Machine-learning estimates, not calculations

wurtzite GaN (P63mc), Y_Ga-Ga_i pair
functional: estimated HSE06
energy released by the reaction Y_Ga(0) + Ga_i(+1) → Y_Ga–Ga_i(+1): 0.36 eV

rutile TiO2, substitutional Sc on the Ti sublattice next to a Ti atom occupying an O site
functional: ML-estimated HSE06
charge-conserving binding energy for Sc_Ti(-1) + Ti_O(+4) → Sc_Ti–Ti_O(+3): 0.59 eV

monoclinic ZrO2, first-neighbour pair formed by P occupying one Zr site and P occupying one Zr site
functional: estimated HSE06
complex binding energy for total charge 0: 1.43 eV

zinc-blende ZnTe, La on Zn's site next to interstitial Co
functional: ML-predicted HSE06
charge-neutral pair binding energy: 0.59 eV